# Learned estimates of DFT results for known or invented materials (not simulated directly)

Compound	Space group	Theory	Valence spin splitting coefficient α [eV Å]
RbLa(NH2)4	C2/c, no. 15	ML-r2SCAN with spin–orbit coupling	0.000